ML-r²SCAN+U gives Mo2SiO4 (Fddd, #70) an elastic constant (C33) of 324 GPa.

ML-r²SCAN gives amorphous B77Si23 (remark: a learned potential made the glass) a mean bond length of 2.066 Å.